As for InCd$_3$N, its ML-estimated Young modulus is 100 gigapascals.
As for Co$_{1.61}$Mn$_{0.39}$FeGe, its ML-estimated Young modulus is 204 gigapascals.
As for Ta$_{0.05}$V$_{0.95}$N$_{0.88}$, its ML-estimated Young modulus is 451 gigapascals.